Neural-network predictions (not simulated directly):

Ag2 Cl6 Pb1 (space group P-31m, trigonal) by ML-HSE06 → bandgap calculated with spin–orbit coupling (SOC) 1.16 eV
TbSc2Ta2NbC6 (space group P1) by ML-r2SCAN → characteristic Debye temperature Θ 599 K